Within ML-HSE06, BaGa2SnSe6 in P1 is found to have an electronic permittivity of 6.19.
Within ML-r2SCAN+rVV10, a-Zn0.86Ti0.08Ge0.06O1.14 (remark: a learned potential made the glass) is found to have a formation energy of -1.75 eV/atom.